Within ML-r²SCAN+rVV10, rhombohedral In$_6$La$_3$Pd$_3$Ru$_2$ in R3 is found to have a mean interband ε2 from 800 to 2500 nm of 37.5.

Within ML-r2SCAN, orthorhombic Al$_2$Ca$_3$Cu$_2$ in Immm is found to have a mean interband ε2 from 800 to 2500 nm of 34.2.

Within ML-r2SCAN, Rh2Ge in I4/mmm is found to have a mean interband ε2 from 800 to 2500 nm of 29.4.

Within ML-r2SCAN, orthorhombic GaIn$_3$Ir$_4$W$_4$ in Fmmm is found to have a mean interband ε2 from 800 to 2500 nm of 31.8.